# Estimates from a network trained on simulations for materials that may not exist

| formula | symmetry | case | functional | remark | E(−/0) - E_VBM [eV] |
|---|---|---|---|---|---|
| TiAs2O7 | C2/c, #15 | Ge replacing As (Ge_{As}) | ML-r²SCAN with HSE06 band edges | further charges may be stable | 1.13 |
| ZnAl10O16 | R3m | Co on Zn's site | ML-r²SCAN with HSE06 band edges | further charges may be stable | 5.65 |
| In2SrSe4 | Fddd, #70 | Mg replacing In (Mg_{In}) | ML-HSE06 | further charges may be stable | 0.36 |
| Sr3P2O8 | R-3m, #166 | Li replacing Sr (Li_{Sr}) | ML-DD-RSH-CAM | further charges may be stable | 2.00 |
| ordered CdGe0.5Sn0.5P2 | I-4, #82 | Li replacing Cd (Li_{Cd}) | ML-HSE06 | further charges may be stable | 0.01 |
| ordered Mg0.75Zn0.25Te | P-43m, #215 | N replacing Te (N_{Te}) | ML-r²SCAN+rVV10 with HSE06 band edges | further charges may be stable | 0.32 |
| MgGeO3 | Pbca | Al on Ge's site | ML-r²SCAN with HSE06 band edges | further charges may be stable | 1.52 |
| RhGeTe | P2_1/c, #14 | N replacing Te (N_{Te}) | ML-r²SCAN with HSE06 band edges | further charges may be stable | 0.26 |
| MoOS | R3m, #160 | S antisite on the Mo site (S_{Mo}) | ML-HSE06 | further charges may be stable | 0.77 |
| TiMg3SrN4 | I4_1/a, #88 | Li replacing Mg (Li_{Mg}) | ML-HSE06 | further charges may be stable | 0.45 |
| K2BaGeS4 | P3_121, #152 | Ge antisite on the K site (Ge_{K}) | ML-r²SCAN with HSE06 band edges | further charges may be stable | 2.20 |
| Ca2AuSb | Fm-3m | C on Sb's site | ML-r²SCAN+rVV10 with HSE06 band edges | further charges may be stable | 0.00 |
| MgCaBaTe3 | P-1, #2 | Ba-site vacancy (V_{Ba}) | ML-r²SCAN+rVV10 with HSE06 band edges | further charges may be stable | 0.46 |
| AlCd2AgS4 | I-42m, #121 | N replacing S (N_{S}) | ML-DD-RSH-CAM | further charges may be stable | 1.30 |
| C16H30CrO4P2 | P-1 | Li on Cr's site | ML-r²SCAN with HSE06 band edges | further charges may be stable | 2.37 |
| HgBeGe2As4 | P2_1, #4 | Al replacing Ge (Al_{Ge}) | ML-r²SCAN with HSE06 band edges | further charges may be stable | 0.01 |
| ordered AgInSe1.5S0.5 | C2, #5 | Zn replacing In (Zn_{In}) | ML-DD-RSH-CAM | further charges may be stable | 0.11 |
| Sc2Se3O10 | P2_1/c, #14 | Se-site vacancy (V_{Se}) | ML-r²SCAN with HSE06 band edges | further charges may be stable | 2.72 |
| SnCrLiS4 | Imma, #74 | Sn antisite on the Cr site (Sn_{Cr}) | ML-r²SCAN with HSE06 band edges | further charges may be stable | 1.82 |
| LiB13C2 | Imma, #74 | Mg replacing C (Mg_{C}) | ML-r²SCAN with HSE06 band edges | further charges may be stable | 1.99 |
| ZnSnSbAs | Cc | Li on Zn's site | ML-DD-RSH-CAM | further charges may be stable | 0.00 |
| VAl3Ni3Si2O14 | P321, #150 | Cr replacing vanadium (Cr_{V}) | ML-HSE06 | further charges may be stable | 1.78 |
| ZrP2S6 | P4_2/m, #84 | As replacing S (As_{S}) | ML-HSE06 | further charges may be stable | 1.43 |